Estimates for ideal, clean interfaces

{"formula": "Ni(001) on TiC(110) (rock salt structure)", "xc": "ML-estimated r2SCAN+rVV10", "remark": "this method has passed no lab check, and failed one on pairs that react", "work of separation [J/m²]": 4.98}
{"formula": "ruthenium diphosphide (010) (Pnnm) with a BaMoO3(111) (Pm-3m) overlayer", "xc": "ML-estimated r2SCAN+rVV10", "remark": "this method failed a lab check: work of separation", "work of separation [J/m²]": 2.85}
{"formula": "Fm-3m NiSi2(110) on P4/mbm Ta3B2(100)", "xc": "ML-estimated r2SCAN+rVV10", "work of separation [J/m²]": 3.56}
{"formula": "P63/mmc WB2(10-12) on R-3m MoB2(10-14)", "xc": "ML-estimated r2SCAN+rVV10", "work of separation [J/m²]": 4.65}